Neural-network predictions for real and hypothetical materials (not first-principles results):

ML-HSE06+D3 run on CaZn4O5 in I-4 finished: predicted bandgap energy = 2.96 eV